Estimates for ideal, clean interfaces

| Crystal | Method | Remark | Result |
|---|---|---|---|
| Pnma BaH2(100) on Pmc21 InGaN2(100) [wurtzite (11-20)] | surrogate r²SCAN+rVV10 | - | interface separation energy 1.96 J m⁻² |
| Pt3Sn(111) coating on Sr-ended cubic perovskite-type SrMoO3(001) | surrogate r²SCAN+rVV10 | this method has passed no lab check, and failed one on pairs that react | work of interfacial separation per unit area 1.55 J m⁻² |
| Pnnm Zr2Se(010)/P6_3/mmc Nd(0001) | surrogate r²SCAN+rVV10 | - | interface separation energy 2.34 J m⁻² |
| I4/mmm SrO2(001) on Fm-3m LiBr(100) | surrogate r²SCAN+rVV10 | - | interface separation energy 0.28 J m⁻² |
| Fm-3m Xe(111)/Pm-3m K3OI(110) | surrogate r²SCAN+rVV10 | - | interface separation energy 0.15 J m⁻² |
| Pmn2_1 WTe2(001)/Fm-3m Pd(110) | surrogate r²SCAN+rVV10 | - | interface separation energy 1.62 J m⁻² |
| P6_3/mmc Ru(10-11)/Pm-3m ErMg(100) | surrogate r²SCAN+rVV10 | - | interface separation energy 3.93 J m⁻² |
| Y(0001) coating on B-type pentoxide-type Ta2O5(111) | surrogate r²SCAN+rVV10 | this method failed a lab check: a work of adhesion's change between two substrates | work of interfacial separation per unit area 2.67 J m⁻² |
| Fm-3m LaH2(111)/Fm-3m Ir(100) | surrogate r²SCAN+rVV10 | - | interface separation energy 3.83 J m⁻² |
| I4/mmm In(001)/F-43m CdTe(110) | surrogate r²SCAN+rVV10 | this method failed a lab check: work of separation | interface separation energy 0.49 J m⁻² |
| Cmcm BaZnOS(110)/I-42d AgGaTe2(101) | surrogate r²SCAN+rVV10 | - | interface separation energy 1.1 J m⁻² |
| I4mm BaSrTi2O6(110) [perovskite (100)]/I4/mmm Sr2TiO4(001) | surrogate r²SCAN+rVV10 | - | interface separation energy 2.97 J m⁻² |
| Fm-3m Au(111)/Cmcm CaTi2O4(001) | surrogate r²SCAN+rVV10 | - | interface separation energy 2.02 J m⁻² |
| P6/mmm TaB2(0001)/Fm-3m CaF2(110) | surrogate r²SCAN+rVV10 | this method failed a lab check: work of separation | interface separation energy 0.76 J m⁻² |
| Fm-3m LiH(100)/R-3m Sr3V2O8(0001) | surrogate r²SCAN+rVV10 | - | interface separation energy 0.55 J m⁻² |
| Im-3m V(110)/Pbam Bi2Al4O9(100) | surrogate r²SCAN+rVV10 | this method failed a lab check: work of separation | interface separation energy 0.49 J m⁻² |